Predictions of a model fitted to DFT for materials that may not exist (not first-principles results):

ML-DFT-r2SCAN run on Bi₆₈Cu₁₂Si₂₀ glass (remark: a learned potential made the glass) finished: formation energy = 0.18 eV/atom
ML-r2SCAN+rVV10 run on Hf₀.₅₄Zr₀.₄₆O₀.₅₆₃N₀.₉₅₈ glass (remark: a learned potential made the glass) finished: formation energy = -2.43 eV/atom
ML-r2SCAN+rVV10 run on amorphous Y oxynitride with 25% N (remark: a learned potential made the glass) finished: formation energy = -3.19 eV/atom
ML-r2SCAN+rVV10 run on (SiO₂)₀.₆₈₄(Na₂O)₀.₂₇₆(B₂O₃)₀.₀₃₉ glass (remark: a learned potential made the glass) finished: formation energy = -2.71 eV/atom
ML-r2SCAN+rVV10 run on Sb₆₅Se₃₅ glass (remark: a learned potential made the glass) finished: formation energy = -0.04 eV/atom
ML-r2SCAN+rVV10 run on (La₂O₃)₀.₄₂(Al₂O₃)₀.₄₁(Y₂O₃)₀.₁₇ glass (remark: a learned potential made the glass) finished: formation energy = -3.57 eV/atom
ML-r2SCAN+rVV10 run on amorphous Fe20P21Se59 (remark: a learned potential made the glass) finished: formation energy = -0.23 eV/atom
ML-DFT-r2SCAN run on W₈₄N₁₆ glass (remark: a learned potential made the glass) finished: formation energy = 0.25 eV/atom
ML-r2SCAN+rVV10 run on amorphous C62H15Si14N9 at 2.760 g/cm³ (remark: a learned potential made the glass) finished: formation energy = 0.22 eV/atom
ML-r2SCAN+rVV10 run on As₃₆Te₃₄Se₃₀ glass (remark: a learned potential made the glass) finished: formation energy = 0.05 eV/atom
ML-r2SCAN+rVV10 run on (Ga₂O₃)₀.₅₅₆(ZnO)₀.₃₈₇(Al₂O₃)₀.₀₅₆ glass (remark: a learned potential made the glass) finished: formation energy = -2.00 eV/atom
ML-r2SCAN+rVV10 run on Bi₀.₈₁P₀.₁₉O₁.₅₆₆N₀.₀₈₂ glass (remark: a learned potential made the glass) finished: formation energy = -1.59 eV/atom
ML-r2SCAN+rVV10 run on (Ta₂O₅)₀.₄₇₁(SiO₂)₀.₃₉₇(SnO₂)₀.₁₃₂ glass (remark: a learned potential made the glass) finished: formation energy = -2.90 eV/atom
ML-r2SCAN+rVV10 run on In₆Ge₁₈Te₂₄Se₅₂ glass (remark: a learned potential made the glass) finished: formation energy = -0.14 eV/atom
ML-r2SCAN+rVV10 run on amorphous Al72Y28 oxide (remark: a learned potential made the glass) finished: formation energy = -3.42 eV/atom
ML-r2SCAN+rVV10 run on (Al₂O₃)₀.₄₉₆(CaO)₀.₂₂₄(B₂O₃)₀.₁₀₄(SiO₂)₀.₁₇₆ glass (remark: a learned potential made the glass) finished: formation energy = -3.13 eV/atom